Estimated by a model fitted to DFT

At the surrogate HSE06 level, a C-on-Si antisite adjacent to vanadium at an interstitial site in 4H-carborundum shows a pair binding energy ((C_Si-vanadium_i)^{•••} formed from C_Si^{×} + vanadium_i^{•••}, > 0 is attractive) of 2 eV.
According to ML-predicted HSE06, Re on the Ga sublattice adjacent to a single Fe interstitial in β-Ga2O3 (C2/m) has a binding energy of the pair in charge state +2 of -0.26 eV.
According to ML-predicted HSE06, a complex of interstitial Fe and an extra, interstitial H atom in sphalerite-type CdTe has a reaction energy gain for Fe_i(0) + H_i(-1) → Fe_i–H_i(-1) of 0.37 eV.
According to surrogate HSE06, B on the Mo sublattice and Mn on the Mo sublattice on neighbouring sites in 2H-MoS2 has an association energy for B_Mo(-2) + Mn_Mo(0) → B_Mo–Mn_Mo(-2) of 0.58 eV.